Surrogate-model predictions

Calculations on Pm-3m Ni3Si(110) on Fd-3m Ti2C(110) with ML-r2SCAN+rVV10 yield an ideal work of separation of 5.23 J m⁻².

Calculations on Nb₅N₆(101̄2) [P6₃/mcm] deposited on Fe₂B(101) [I4/mcm] with ML-r2SCAN+rVV10 yield an ideal work of separation of 3.3 J m⁻².

Calculations on PbS(100) [Fm3̄m] deposited on AuI(001) [P4₂/ncm] with ML-r2SCAN+rVV10 yield an ideal work of separation of 0.26 J m⁻².

Calculations on Co₂MnGa(111) [Fm3̄m] deposited on Au(100) [Fm3̄m] with ML-r2SCAN+rVV10 yield an ideal work of separation of 3.3 J m⁻².

Calculations on PdGa(110) [P2₁3] deposited on Rh(110) [Fm3̄m] with ML-r2SCAN+rVV10 yield an ideal work of separation of 4.79 J m⁻².

Calculations on Mo₂B(001) [I4/mcm] deposited on ZnAl₂O₄(100) [Fd3̄m] with ML-r2SCAN+rVV10 (remark: this method failed a lab check: work of separation) yield an ideal work of separation of 3.51 J m⁻².

With ML-r2SCAN+rVV10, we obtain for CuInS₂(101) [I4̄2d] deposited on CaMg₂N₂(101̄1) [P3̄m1] an ideal work of separation of 0.87 J m⁻².

With ML-r2SCAN+rVV10, we obtain for V₆Si₅(010) [Ibam] deposited on RbAlF₄(111) [P4/mbm] (remark: this method failed a lab check: work of separation) an ideal work of separation of 0.79 J m⁻².

With ML-r2SCAN+rVV10, we obtain for VIr₃(110) [Pm3̄m] deposited on MoS₂(0001) [P6₃/mmc] (remark: this method failed a lab check: work of separation) an ideal work of separation of 1.76 J m⁻².

With ML-r2SCAN+rVV10, we obtain for Cu(110) [Fm3̄m] deposited on Pd₃Sn(110) [Pm3̄m] an ideal work of separation of 3.18 J m⁻².

Calculations on Bi₄Se₃(0001) [R3̄m] deposited on SrBi₂O₄(100) [C2/m] with ML-r2SCAN+rVV10 (remark: this method failed a lab check: work of separation) yield an ideal work of separation of 0.26 J m⁻².

Calculations on Na(110) bonded to GaN(101̄0) (wurtzite type) with ML-r2SCAN+rVV10 (remark: this method failed its lab check) yield an ideal work of separation of 1.07 J m⁻².